Surrogate-model predictions

Calculations on a Sc atom occupying a Ga site next to a Ga_i interstitial in β-Ga2O3 with estimated HSE06 yield a binding energy (positive if they attract) (between neutral defects) of 0.22 eV.
Calculations on the C_Zn substitutional defect in the first coordination shell of one S atom in place of a host O atom in wurtzite ZnO (P63mc) with surrogate HSE06 yield a binding energy with the Fermi level at the conduction band's bottom of 1.13 eV.
With ML-estimated HSE06, we obtain for Zr replacing a Hf atom next to a H interstitial in ferroelectric orthorhombic HfO2 a complex binding energy, Zr_Hf(0) + H_i(+1) → Zr_Hf–H_i(+1) of -0.02 eV.
Calculations on the nearest-neighbour configuration of one Li atom in an interstitial position and a single Mn atom replacing Zr in Hf0.5Zr0.5O2 in hafnia's polar orthorhombic form, with Hf and Zr in alternate (001) planes with estimated HSE06 yield a reaction energy gain for Mn_Zr(-3) + Li_i(+1) → Mn_Zr–Li_i(-2) of 1.26 eV.
Calculations on the La_In substitutional defect next to Ba occupying one In site in CuAu-I ordered InGaAs2 (P-4m2) (an ordered alloy) with ML-predicted HSE06 yield a complex binding energy for total charge 0 of 0.01 eV.
Calculations on a S_Ge substitution next to interstitial cobalt in SiGe, ordered as zinc blende (the real alloy is random) with surrogate HSE06 yield a complex binding energy with E_F at the valence band's top of -0.63 eV.
With ML-predicted HSE06, we obtain for the Sn-on-Si substitution directly beside one Si atom in place of a host N atom in β-Si3N4 a binding energy (positive if they attract) (Fermi level at the conduction band's bottom) of 0.51 eV.
Calculations on P at a site normally held by Te adjacent to Y substituting for Zn in ZnTe (F-43m) with ML-HSE06 yield an energy gain upon P_Te(-1) + Y_Zn(+1) → P_Te–Y_Zn(0) of 0.65 eV.